{"compound": "monoclinic Zn2Be4SeS5", "space_group": "Cm", "system": "at T = 300 K", "method": "ML-r2SCAN+rVV10", "isotopically pure lattice thermal conductivity [W m⁻¹ K⁻¹]": 22.8}
{"compound": "monoclinic NaAl(AsO4)F", "space_group": "C2/c", "system": "at T = 300 K", "method": "ML-r²SCAN", "isotopically pure lattice thermal conductivity [W m⁻¹ K⁻¹]": 6.0}
{"compound": "triclinic CsNiSb6O12", "space_group": "P-1", "system": "temperature: 300", "method": "ML-r²SCAN", "κL (avg., isotopically pure, 300 K, r2SCAN-BTE) [W m⁻¹ K⁻¹]": 1.10}
{"compound": "MoNi3 on AlGaSb2(110)", "method": "ML-r²SCAN", "interface energy per unit area [J m-2]": 0.56}
{"compound": "β-Al0.75In0.25GaO3/β-Al0.75Ga1.25O3 on β-Al0.5In0.25Ga1.25O3(010)", "method": "an ML model of a dielectric-dependent hybrid with spin–orbit coupling", "remark": "this method failed a lab check", "valence-band offset (β-Al0.75In0.25GaO3 minus β-Al0.75Ga1.25O3) [eV]": -0.01}
{"compound": "trigonal YSc15In32O72", "space_group": "P3", "method": "ML-HSE06", "estimated energy band gap [eV]": 4.04}
{"compound": "YIr2(110) on top of FeAs2(010)", "method": "ML-r2SCAN+rVV10", "remark": "this method failed a lab check", "W_sep [J m-2]": 2.92}
{"compound": "P42/mnm ZnF2(101) on F-43m ZnS(110)", "method": "ML-r2SCAN+rVV10 with HSE06 band edges", "valence-band offset (ZnF2 minus ZnS) [eV]": -3.05}
{"compound": "Au(111)–1L-ZrSe2 interface", "method": "ML-r2SCAN+rVV10", "ideal work of separation (unrelaxed) [J m-2]": 0.65}
{"compound": "ZnVO3", "space_group": "Pc", "method": "ML-r2SCAN+U", "bulk modulus [GPa]": 191}
{"compound": "film of Cu(001) on orthorhombic perovskite-type LaInO3(001)", "method": "ML-r2SCAN+rVV10 with HSE06 band edges", "Schottky barrier height for electrons [eV]": 1.54}
{"compound": "AgNbO3/AgTa0.75Nb0.25O3 heterostructure on a (001) AgNbO3 substrate", "method": "an ML model of a dielectric-dependent hybrid with spin–orbit coupling", "remark": "this method failed a lab check", "valence-band offset (AgNbO3 minus AgTa0.75Nb0.25O3) [eV]": 0.19}
{"compound": "BeTe(110) on top of HoTl(100)", "method": "ML-r2SCAN+rVV10", "remark": "this method failed a lab check", "W_sep [J m-2]": 1.76}
{"compound": "a-B0.66Si0.34O1.278N0.262", "method": "ML-r²SCAN", "remark": "a learned potential made the glass", "static k value": 3.92}
{"compound": "triclinic La4Ti3O12", "space_group": "P-1", "method": "ML-r²SCAN", "high-frequency dielectric constant ε∞ (r2SCAN)": 4.85}
{"compound": "tetragonal KTcF8", "space_group": "P4/nmm", "method": "ML-HSE06", "estimated energy band gap [eV]": 2.57}
{"compound": "In0.25Al0.625Ga0.125As0.25P0.75/In0.375Ga0.625As0.0625P0.9375 heterostructure on a (001) GaAs substrate", "method": "ML-HSE06 with spin–orbit coupling", "remark": "this method failed a lab check", "valence-band offset (In0.25Al0.625Ga0.125As0.25P0.75 minus In0.375Ga0.625As0.0625P0.9375) [eV]": -0.23}
{"compound": "monoclinic Ag2Al2Sn", "space_group": "C2/m", "method": "ML-r²SCAN", "modulus of rigidity [GPa]": 21.4}
{"compound": "ZnSTe (Te content 43.75%)/Hg0.0625Mg0.9375S0.9375Te0.0625 heterostructure on a (001) MgS0.1875Se0.8125 substrate", "method": "ML-HSE06 with spin–orbit coupling", "remark": "this method failed a lab check", "conduction-band offset (Hg0.0625Mg0.9375S0.9375Te0.0625 minus ZnS0.5625Te0.4375) [eV]": -0.10}
{"compound": "bilayer of ZnB2S6", "method": "ML-r2SCAN+rVV10", "remark": "this method failed a lab check", "work of separation W_sep [J m-2]": 0.287}
{"compound": "a-SiO2/(Cs,Na)Ox/a-HfO2 (Cs:Na = 50:50 in the interlayer)", "method": "ML-r²SCAN", "remark": "a learned potential made the glass; this method failed a lab check; the HfO2 is largely crystalline", "Vt shift [V]": -2.055}
{"compound": "NiBeSi", "space_group": "Pnma", "system": "(111) surface", "method": "ML-r²SCAN", "workfunction [eV]": 4.65}
{"compound": "orthorhombic La2(SeO3)3", "space_group": "Pnma", "system": "Mg-on-La substitution (MgLa)", "method": "ML-r2SCAN with HSE06 band edges", "remark": "further charges may be stable", "ε(0/-1) − Ev [eV]": 1.18}
{"compound": "orthorhombic Pd3Ni4P2", "space_group": "Cmmm", "method": "ML-r²SCAN", "bulk modulus [GPa]": 196}
{"compound": "tetragonal NbNi3", "space_group": "I4/mmm", "method": "ML-r2SCAN+rVV10", "modulus of rigidity [GPa]": 99}
{"compound": "tetragonal Co3MnSe4", "space_group": "I-42m", "method": "ML-HSE06", "estimated energy band gap [eV]": 1.77}
{"compound": "MgLa contact on BeTe(001)", "method": "ML-r²SCAN", "interface energy per unit area [J m-2]": -1.40}
{"compound": "orthorhombic MnVNi3SnPd7(001)", "space_group": "Immm", "method": "ML-r²SCAN", "workfunction [eV]": 4.58}
{"compound": "tetragonal AgKHgGeSe4", "space_group": "I-4", "method": "ML-HSE06 with spin–orbit coupling", "mh* [m0]": 0.66}
{"compound": "Ca5Sb3 contact on InP(100)", "method": "ML-r2SCAN with HSE06 band edges", "remark": "this method failed a lab check", "Schottky barrier height for electrons [eV]": 0.08}
{"compound": "Nb5Te4 on AlN(0001)", "method": "ML-r²SCAN", "interface energy per unit area [J m-2]": 1.95}
{"compound": "Al0.69Sr0.17Zr0.14O1.14N0.23 glass", "method": "ML-r2SCAN+rVV10", "remark": "a learned potential made the glass", "volumetric mass density [g/cc]": 3.72}